Machine-learning estimates, not calculations

Formula, Symmetry, Case, Theory, Result
zinc-blende InP, -, mobile interstitial W carrying total charge +3, ML-predicted r2SCAN, migration enthalpy 1.7 eV
SiC, -, "Si-site Sn with an adjacent Si vacancy in charge state +1, 4H", ML-estimated r2SCAN, migration barrier 6.4 eV
CaF2, Fm-3m, "K hopping via vacancies, fluorite-type, on Ca's site, paired with a vacancy of Ca, charge -3", ML-predicted r2SCAN, energy barrier for diffusion (excluding formation) 2.24 eV
BeO, P63mc, "sulfur migration by the interstitial mechanism, wurtzite, charge -2", estimated r2SCAN, activation energy for migration 2.33 eV
BAs, -, "substitutional Ag on the B sublattice diffusing with a B vacancy, q = -1, zinc-blende", ML-estimated r2SCAN, long-range migration barrier 3.69 eV
ZrO2, -, "+1 state of the interstitial Pt atom, monoclinic", estimated r2SCAN, hopping barrier for long-range diffusion 2.88 eV
polar orthorhombic HfO2, -, "interstitial Si, q = +2", surrogate r2SCAN, migration barrier 1.78 eV
C, Fd-3m, "S migration by the interstitial mechanism, diamond-cubic, charge +2", ML-estimated r2SCAN, migration barrier 2.86 eV
GeO2, -, "P interstitial [-1], rutile", ML-HSE06, activation energy for migration 1.57 eV
cuprite Cu2O, -, interstitial Mn in charge state +2, ML-estimated HSE06, migration barrier 0.47 eV
Si, -, "+2 state of C(i), diamond-cubic", ML-predicted r2SCAN, long-range migration barrier 0.83 eV
ZnTe, -, "interstitial Nb carrying total charge 0, zinc-blende", estimated r2SCAN, migration energy 1.29 eV
Al2O3, R-3c, "Cr(i) carrying total charge +2, corundum", ML-predicted HSE06, hopping barrier for long-range diffusion 3.56 eV
rutile TiO2, -, Pt(i) in charge state 0, ML-estimated HSE06, activation energy for migration 1.11 eV